| crystal | method | remark | conduction-band offset (second layer minus the first layer) [eV] |
|---|---|---|---|
| GaN/Cd<sub>0.125</sub>Zn<sub>0.875</sub>O, coherently strained to (10−10)-oriented HgO | ML-HSE06 + spin-orbit coupling | this method failed a lab check | -0.43 |